# Predictions of a model fitted to DFT for possibly hypothetical materials (not calculations)

With ML-r2SCAN, we obtain for AuBa8Mg2 (space group C2/m) a plasma frequency of 1.5 eV.

With an ML model of a learned potential, we obtain for amorphous Si44Sc30Mg17Y9 oxide a mass density of 3.2 g cm⁻³.

With ML-r2SCAN, we obtain for Ti3Fe on amorphous Al2O3 (remark: a learned potential made the glass) an unrelaxed W_sep of 3.6 J/m^2.

With ML-r2SCAN, we obtain for calcium in titanium at 800 K a GB segregation free energy of -0.3 eV.